Estimated by a model fitted to DFT

crystal & theory & remark & work of separation [J/m2] \\
\hline
Fm-3m LiBr(100) on I4/mmm Na2HgO2(001) & estimated r2SCAN+rVV10 & - & 0.25 \\
hexagonal Pt$_{2}$Si$_{3}$(0001) grown on orthorhombic PdSi(011) & estimated r2SCAN+rVV10 & - & 2.43 \\
Ru(0001) on a HfGeO$_{4}$(112) (scheelite type) substrate & estimated r2SCAN+rVV10 & this method failed a lab check: a work of adhesion's change between two substrates & 2.12 \\
Ce(001) on a HfO$_{2}$(001) (baddeleyite structure) substrate & estimated r2SCAN+rVV10 & this method failed a lab check: a work of adhesion's change between two substrates & 2.09 \\
P63/mmc MgMoN2(10-10) on Cmcm NaAlF4(010) & estimated r2SCAN+rVV10 & - & 0.35 \\
Pt$_{3}$Sn(111) on an AlN(10$\bar{1}$0) (wurtzite type) substrate & estimated r2SCAN+rVV10 & this method failed its lab check & 2.47 \\
Pm-3m YZn(110) on R-3 ZnTiO3(0001) & estimated r2SCAN+rVV10 & this method failed a lab check: work of separation & 2.47 \\
hexagonal MoP(10$\bar{1}$1) grown on cubic VN(100) & estimated r2SCAN+rVV10 & - & 2.32 \\